Estimates, from a fitted model

# ML-estimated hardness [GPa]; ML-estimated bulk modulus K [GPa]; ML-estimated linear coefficient of thermal expansion [10⁻⁶ K⁻¹]; ML-estimated volume per atom [Å³]
CuSi2 is 8.6, 112, 10.8, 15.55
As2Te is 1.44, 45.8, 15.3, 25.0
SbTe is 0.75, 38.0, 17.2, 31.7
Ta0.92W0.08C (Fm-3m) is 19.4, 352, 6.8, 10.96
CeAg2.8Mn0.2Si2 is 4.11, 91, 14.9, 19.15
LaCrFeCoSi is 7.3, 101, 10.5, 16.43
As2P is 2.58, 33.6, 15.4, 21.3
Rb2Ta15Au12 is 4.78, 152, 10.6, 18.57
K2Tl3PbCl7 is 0.318, 18.3, 32.6, 30.6
Zr0.82Ta0.1Al0.972In0.108 is 5.9, 113, 10.3, 18.93
Rh7Zr3 is 5.4, 201, 9.7, 15.70
Sr2Si3BaO9 is 5.9, 83, 12.0, 14.43
HfNi3B2 is 15.0, 227, 9.2, 10.41
Ag3Sn0.6Sb0.4 is 2.27, 79, 23.4, 18.88
SmNi0.75Pd0.25Sn is 4.59, 92, 13.6, 21.3
Ga4SiC4 (P63mc) is 10.0, 155, 8.3, 12.33